| Formula | Space group | System | Functional | Ionization energy [eV] |
|---|---|---|---|---|
| ThTe2I2(110) | C2/m | from the bulk band edges | ML-HSE | 6.01 |
| BaZrSeS2(111) | P4/mbm | from the bulk band edges | ML-r²SCAN+rVV10 | 5.56 |
| K3Na2Y2IrF14(01-18) | R-3m | from the bulk band edges | ML-r²SCAN | 5.16 |
| Sr3Ga2P4 | Pnnm | (221) surface, from the bulk band edges | ML-r²SCAN+rVV10 | 3.54 |